Estimated by a model fitted to DFT

Crystal	Space group	Case	Functional	Result
polar orthorhombic HfO2	-	V_O-Li_i pair	ML-predicted HSE06	binding energy (positive if they attract) (Fermi level at mid-gap) -0.02 eV
wurtzite GaN	-	vacancy of Ga next to interstitial N	ML-HSE06	binding energy evaluated at the conduction band's bottom 1.62 eV
zincite (ZnO)	-	nearest-neighbour pair of one Na atom in an interstitial position and the Cl interstitial	ML-HSE06	energy released by the reaction Cl_i(+1) + Na_i(+1) → Cl_i–Na_i(+2) -0.25 eV
cubic Y2O3	-	Be_Y-Na_i complex	surrogate HSE06	energy gain upon Be_Y(-1) + Na_i(-1) → Be_Y–Na_i(-2) 1.1 eV
C	Fd-3m	N-on-C substitution with the Cr interstitial as its nearest neighbour	ML-estimated HSE06	Fermi-level-dependent binding energy at mid-gap 2.3 eV
bulk 2H-MoS2	-	Ge at a site normally held by Mo and the Zr_Mo substitutional defect side by side	ML-estimated HSE06	charge-conserving binding energy for Ge_Mo(-1) + Zr_Mo(-2) → Ge_Mo–Zr_Mo(-3) -0.61 eV
β-Si3N4	-	Y_Si-V_Si pair	estimated HSE06	binding energy (positive if they attract) (Y_Si(0) + v_Si(0) → Y_Si–v_Si(0)) 2.53 eV
bulk hexagonal BN	-	extra, interstitial Na atom beside interstitial Cl	surrogate HSE06	binding energy (Fermi level at the valence band's top) -0.7 eV